Gd₃OSi exhibits an ML-estimated volume per atom of 21 Å^3.